Wherever a method is named below, the value is a machine-learned estimate of what it would give, not a calculation or measurement. Some random noise has been added.

Q: What is the ML-predicted r2SCAN+rVV10 work of separation (relaxed, with the impurity staying on whichever surface gives the lower energy) for Ag(111) deposited over 3/4 ML of F on tetragonal zirconia-type ZrO2(001) (remark: this method failed a lab check: a work of adhesion's change between two substrates)? A: about 1.2 J/m².
In the case of a film of Pd(111) on Hf-ended orthorhombic perovskite-type SrHfO3(101) with 0.43 ML of Cl at the interface (remark: this method failed a lab check: a work of adhesion's change between two substrates), the relaxed interfacial work of separation from ML-predicted r2SCAN+rVV10 is 0.8 J/m².
For the first-neighbour pair formed by the Cr interstitial and a single S atom replacing Si in Si, we find the ML-predicted HSE06 neutral-state binding energy to be about 0.9 eV.
For the relaxed work of separation (cost per unit area of detaching the film, with the impurity on the more favourable face) of TiN(001) on Si2N2O(110) (sinoite structure) with 8.7e14 F atoms per square centimetre between them (remark: this method failed its lab check), ML-predicted r2SCAN+rVV10 yields 1.25 J/m2.
Method: ML-predicted r2SCAN+rVV10; property: relaxed film-substrate work of separation; structure: the Ta(110)/Fe2P-type Pd2Si(10-11) boundary decorated with 8.2e14 atoms/cm² of Zr (remark: this method has passed no lab check, and failed one on pairs that react); value: 4.1 J/m².
ML-predicted HSE06 neutral-state binding energy for interstitial S with a single Ni atom replacing Hf as its nearest neighbour in polar orthorhombic HfO2: 3.8 eV.
Here the association energy (energy released on pairing, with all species neutral) for Ba at a site normally held by Mo and an interstitial Hf atom on neighbouring sites in bulk 2H-MoS2 is given by ML-predicted HSE06 as 2.4 eV.
Our ML-predicted HSE06 estimate of the binding energy (drop in energy from two distant neutral defects to one neutral pair) for Bi occupying one Ga site directly beside one O atom in an interstitial position in GaN (P63mc) is 2.7 eV.
The pair binding strength (energy by which the neutral pair lies below its separate neutral constituents) that ML-predicted HSE06 assigns to the Si-on-Ge substitution adjacent to Na substituting for Ge in germanium is 0.3 eV.
The relaxed work of separation that ML-predicted r2SCAN+rVV10 assigns to a film of Sb(0001) on Si-ended CoSi(111) (FeSi structure) with a sheet density of 2.3e14 F atoms per cm² at the interface (remark: this method has passed no lab check, and failed one on pairs that react) is 0.9 J/m².
Estimated interstitial trapping energy (energy before capture minus energy after, neutral charge states throughout) for a vacancy decorated with four Se on adjacent substitutional sites in germanium after capturing interstitial vanadium (ML-predicted HSE06): 1.6 eV.
What does ML-predicted r2SCAN give for the interfacial segregation energy of one Li atom in an interstitial position at the buried interface of Cr3Ge (A15)-covered SiGe(001) (remark: an idealized interface)? -0.7 eV.
The ML-predicted HSE06 functional places the pair binding energy (energy of the isolated neutral defects minus that of the neutral pair) for the Co_Ge substitutional defect next to the Na interstitial in SiGe at 1.6 eV.
Density functional theory with ML-predicted HSE06 puts the sequential binding energy (energy with which the preformed neutral cluster holds one further neutral interstitial) for the defect in germanium made by adding an interstitial Pt atom to the Sn3V complex at about 2.6 eV.
For the dopant-decorated vacancy SC3V in Si (remark: all defects neutral), the cumulative binding energy expected from ML-predicted HSE06 is 4.4 eV.
The ML-predicted r2SCAN work of separation after relaxation for TiN(001) bonded to sinoite-type Si2N2O(110) with an amount of O equivalent to 0.18 ML in between (remark: not checked against measurements) is 1.2 J/m².
